Estimates for ideal, clean interfaces

Task: estimate the estimated r2SCAN+rVV10 result for P21/c Ca3WO6(10-1) on F-43m SiGe(110).
Answer: W_sep 1.79 J/m^2

Task: estimate the estimated r2SCAN+rVV10 result for the NbAu₂(10-10) (P6/mmm)/Sc₂C(10-10) (P-3m1) interface.
Answer: W_sep 3.31 J/m^2

Q: What does estimated r2SCAN+rVV10 give for the NbIr₃(100) (Pm-3m)/SrSn(111) (Cmcm) interface?
A: The W_sep is 3.27 J/m^2.

Task: estimate the estimated r2SCAN+rVV10 result for the Bi₂Al₄O₉(010) (Pbam)/SrMg₂Bi₂(10-11) (P-3m1) interface.
Answer: W_sep 0.69 J/m^2

Task: estimate the estimated r2SCAN+rVV10 result for the TiB₂(10-12) (P6/mmm)/AgCl(100) (Fm-3m) interface (remark: this method failed a lab check: work of separation).
Answer: W_sep 2.37 J/m^2

Q: What does estimated r2SCAN+rVV10 give for the YGa₂(0001) (P6/mmm)/VTc(110) (Pm-3m) interface?
A: The W_sep is 3.31 J/m^2.

Q: What does estimated r2SCAN+rVV10 give for the W₅Si₃(101) (I4/mcm)/MoS₂(0001) (R3m) interface (remark: this method failed a lab check: work of separation)?
A: The W_sep is 1.09 J/m^2.

Task: estimate the estimated r2SCAN+rVV10 result for the Mo₃Si(111) (Pm-3n)/Tl₂PtCl₆(111) (Fm-3m) interface (remark: this method failed a lab check: work of separation).
Answer: W_sep 2.08 J/m^2